{"formula": "C14H10Ag2Rh2O9", "sg": "No. 15", "xc": "ML-DFT-HSE06", "predicted band gap [eV]": 3.03}
{"formula": "zinc tellurite", "sg": "No. 14", "xc": "ML-DFT-HSE06", "predicted band gap [eV]": 4.87}
{"formula": "Cs2Ba2Ga3SiTe7", "sg": "No. 19", "xc": "ML-DFT-HSE06", "predicted band gap [eV]": 1.89}
{"formula": "CrGaSb7As7S24", "sg": "No. 12", "xc": "ML-DFT-HSE06", "predicted band gap [eV]": 1.56}
{"formula": "C16H9NO2S", "sg": "No. 2", "xc": "ML-DFT-HSE06", "predicted band gap [eV]": 2.71}
{"formula": "Ag6(BO4)(SO4)", "sg": "I41/amd", "xc": "ML-DFT-HSE06", "predicted band gap [eV]": 0.00}
{"formula": "Sr2CuF6", "sg": "No. 139", "xc": "ML-DFT-HSE06", "predicted band gap [eV]": 3.66}
{"formula": "SbCl2F5", "sg": "P-1", "xc": "ML-DFT-HSE06", "predicted band gap [eV]": 3.25}
{"formula": "YbAgSn2", "sg": "Fd-3m", "xc": "ML-DFT-HSE06", "predicted band gap [eV]": 0.00}
{"formula": "CsNiAsO4", "sg": "No. 74", "xc": "ML-DFT-HSE06", "predicted band gap [eV]": 4.44}
{"formula": "magnesium tellurite", "sg": "No. 61", "xc": "ML-DFT-HSE06", "predicted band gap [eV]": 4.70}
{"formula": "Y2TeO2", "sg": "No. 71", "xc": "ML-DD-r²SCANH with spin-orbit coupling", "predicted band gap [eV]": 2.82}
{"formula": "Ba8Mo7N24Sb", "sg": "No. 1", "xc": "ML-DFT-HSE06", "predicted band gap [eV]": 0.83}
{"formula": "BaSrMnTe3", "sg": "P-1", "xc": "ML-DFT-HSE06", "predicted band gap [eV]": 2.28}
{"formula": "PbMg5O2(OH)6F4", "sg": "No. 1", "xc": "ML-DFT-HSE06", "predicted band gap [eV]": 3.51}
{"formula": "Ag2BeSnS4", "sg": "I-4", "xc": "ML-HSE06+D3", "predicted band gap [eV]": 2.15}
{"formula": "Hg2SiS4", "sg": "No. 121", "xc": "ML-DD-r²SCANH with spin-orbit coupling", "predicted band gap [eV]": 2.46}
{"formula": "C2H8I6CuBZr", "sg": "No. 14", "xc": "ML-DFT-HSE06", "predicted band gap [eV]": 2.55}
{"formula": "InFeSeSBr14", "sg": "No. 7", "xc": "ML-DFT-HSE06", "predicted band gap [eV]": 2.51}
{"formula": "Ca2Co7P8O32", "sg": "No. 2", "xc": "ML-DFT-HSE06", "predicted band gap [eV]": 1.36}
{"formula": "Pd2O(SO4)", "sg": "No. 10", "xc": "ML-DFT-HSE06", "predicted band gap [eV]": 1.47}
{"formula": "Sr3CaZnSn4As8", "sg": "Cmc21", "xc": "ML-GW (G0W0@r²SCAN)", "predicted band gap [eV]": 0.89}
{"formula": "CuNiTeS", "sg": "No. 160", "xc": "ML-DFT-HSE06", "predicted band gap [eV]": 0.00}
{"formula": "KNa3Zr5P6O27", "sg": "No. 2", "xc": "ML-DFT-HSE06", "predicted band gap [eV]": 6.23}